Approximate values from a learned model for known or invented materials.

ML-r²SCAN+rVV10 with HSE06 band edges predicts that the Gd_Cd defect in Cd2ZnTe2Se (space group Cmc2_1) (remark: further charges may be stable; 4f levels left out) has a charge-state transition level (0/+) referenced to the VBM of 1.8 eV.

an ML model of the study of adsorption in HSE06 (starting from r²SCAN's structures) predicts that a (100)-oriented surface of GeSc2S4 (space group Pnma) has an Ead of S using HSE06 of 0.5 eV.

ML-r²SCANh predicts that BiTa7S19 (space group P-6c2) has a static dielectric constant ε0 of 23.

ML-r²SCAN+rVV10 with HSE06 band edges predicts that single-layer MoSi2N4 contacted by tantalum nitride (100) (remark: this method failed a lab check) has an n-type Schottky barrier height of -0.1 eV.

ML-r2SCAN gives a (11-20)-oriented surface of HfSn2Te6 (space group P-31m) an E_surf of 0.2 J/m2.

ML-r2SCAN gives the (211) surface of Ca5Pd2Pt (space group I4/mcm) a work function φ of 2.8 eV.

ML-r²SCAN+rVV10 predicts that FeNb4S8 (space group C2/m) has an intraband plasma frequency of 1.7 eV.

ML-r2SCAN gives Rb4CdNp3O12 (space group Im-3m) a κL (avg., isotopically pure, 300 K, r2SCAN-BTE) of 4 W/(m K).